Values estimated by a neural network for materials that may not exist:

an ML model of the study of a defect (r2SCAN, against HSE06's band edges) run on ZnO [F-43m, no. 216], Ir substitutional on Zn (Ir_Zn) (remark: further charges may be stable) finished: defect formation energy (DFE) with EF at the center of the band gap, under defect-favoring growth conditions = 1.63 eV
ML-r2SCAN+rVV10 with HSE06 band edges run on Sc2Te2Se [Cmc21, no. 36], Ni substitutional on Sc (Ni_Sc), Δμ at the growth limit of lowest defect ΔHf (remark: further charges may be stable) finished: defect formation energy at mid-gap = 1.12 eV
ML-r2SCAN+rVV10 with HSE06 band edges run on CsGaSnS4 [P2/c], S on Sn's site, in the growth that favours it most (remark: further charges may be stable) finished: defect formation energy at mid-gap = 1.80 eV
ML-r2SCAN with HSE06 band edges run on YPdSb [F-43m, no. 216], In substitutional on Sb (In_Sb), Δμ at the growth limit of lowest defect ΔHf (remark: further charges may be stable) finished: defect formation energy at mid-gap = 0.45 eV
ML-r2SCAN+rVV10 with HSE06 band edges run on InP [F-43m, no. 216], Se substitutional on P (Se_P), Δμ at the growth limit of lowest defect ΔHf (remark: further charges may be stable) finished: defect formation energy at mid-gap = -0.12 eV
ML-r2SCAN with HSE06 band edges run on Rb2HgSnSe4 [I-42m], interstitial H, in the growth that favours it most (remark: further charges may be stable) finished: defect formation energy at mid-gap = 1.29 eV
an ML model of the study of a defect (r2SCAN, against HSE06's band edges) run on Pr3Sb5O12 [I-43m, no. 217], Pb substitutional on Sb (Pb_Sb) (remark: further charges may be stable) finished: defect formation energy (DFE) with EF at the center of the band gap, under defect-favoring growth conditions = 0.38 eV
ML-r2SCAN+rVV10 with HSE06 band edges run on Ag2S [Fm-3m, no. 225], F substitutional on S (F_S), Δμ at the growth limit of lowest defect ΔHf (remark: further charges may be stable) finished: defect formation energy at mid-gap = 0.97 eV
ML-r2SCAN with HSE06 band edges run on Mg4ZnO5 [C2/m, no. 12], Sm substitutional on Zn (Sm_Zn), Δμ at the growth limit of lowest defect ΔHf (remark: further charges may be stable) finished: defect formation energy at mid-gap = 1.82 eV
ML-r2SCAN with HSE06 band edges run on Sr9U3Ta3W2O30 [Cmm2, no. 35], vacancy on the O sublattice (V_O), Δμ at the growth limit of lowest defect ΔHf (remark: further charges may be stable) finished: defect formation energy at mid-gap = 0.90 eV
an ML model of the study of a defect (r2SCAN+rVV10, against HSE06's band edges) run on Be3Ge2SiAs6 [Pna21, no. 33], H interstitial defect (H_i) (remark: further charges may be stable) finished: defect formation energy (DFE) with EF at the center of the band gap, under defect-favoring growth conditions = 1.99 eV
ML-r2SCAN with HSE06 band edges run on La2O2(CO3) [C2/c], interstitial H, in the growth that favours it most (remark: further charges may be stable) finished: defect formation energy at mid-gap = 1.01 eV
an ML model of the study of a defect (r2SCAN+rVV10, against HSE06's band edges) run on Ag2CdSnTe3S [Cm, no. 8], Al interstitial defect (Al_i) (remark: further charges may be stable) finished: defect formation energy (DFE) with EF at the center of the band gap, under defect-favoring growth conditions = 2.78 eV
ML-r2SCAN with HSE06 band edges run on garnet-type Ca3Zn3Te2O12, Sm substitutional on Ca (Sm_Ca), Δμ at the growth limit of lowest defect ΔHf (remark: further charges may be stable) finished: defect formation energy at mid-gap = -0.64 eV
ML-r2SCAN+rVV10 with HSE06 band edges run on La3CdAlS7 [P63, no. 173], antisite La on the Al sublattice (La_Al), Δμ at the growth limit of lowest defect ΔHf (remark: further charges may be stable) finished: defect formation energy at mid-gap = 1.79 eV
an ML model of the study of a defect (r2SCAN, against HSE06's band edges, with one trapped carrier's self-interaction removed) run on Li2TaNbO6 [R3, no. 146], Ti substitutional on Ta (Ti_Ta) (remark: further charges may be stable) finished: defect formation energy (DFE) with EF at the center of the band gap, under defect-favoring growth conditions = 0.42 eV